ML estimates for materials that may not exist (not calculations):

ML-DFT-r2SCAN run on rhombohedral LiCa12Si4O18(SO4)2F (space group R-3m) finished: hole polaron coupling constant (Froehlich alpha) = 12.9
ML-r²SCAN+rVV10 and r²SCAN run on rhombohedral ordered SrTe0.5S0.5 (space group R-3m) finished: hole polaron coupling constant (Froehlich alpha) = 1.91
ML-DFT-r2SCAN run on monoclinic Nb2Ge2O7 (space group P21) finished: hole polaron coupling constant (Froehlich alpha) = 3.3
ML-DFT-r2SCAN run on orthorhombic Ag2MgSiS4 (space group Pmn21) finished: hole polaron coupling constant (Froehlich alpha) = 1.31
ML-DFT-r2SCAN run on Mg4N2Se (space group Cmcm) finished: hole polaron coupling constant (Froehlich alpha) = 2.26
ML-DFT-r2SCAN run on monoclinic Na2LiCoH6 (space group Pc) finished: hole polaron coupling constant (Froehlich alpha) = 17.2
ML-r²SCAN+rVV10 and r²SCAN run on triclinic K2SiTe3 (space group P-1) finished: hole polaron coupling constant (Froehlich alpha) = 2.54
ML-DFT-r2SCAN run on LaAuTiO5 (space group C2/c) finished: hole polaron coupling constant (Froehlich alpha) = 3.9
ML-DFT-r2SCAN run on rhombohedral Ca3GaRhO6 (space group R-3c) finished: hole polaron coupling constant (Froehlich alpha) = 4.4
ML-DFT-r2SCAN run on monoclinic La8DyEr7S24 (space group C2) finished: hole polaron coupling constant (Froehlich alpha) = 1.97
ML-DFT-r2SCAN run on monoclinic RbNaMg3O4 (space group Cm) finished: hole polaron coupling constant (Froehlich alpha) = 8.4
ML-DFT-r2SCAN run on tetragonal BeCO2 (space group I-4m2) finished: hole polaron coupling constant (Froehlich alpha) = 2.14